OSe<sub>4</sub>Zn<sub>5</sub> in P4<sub>3</sub>2<sub>1</sub>2
functional: ML-r2SCAN+U and HSE06
static dielectric constant: 10.4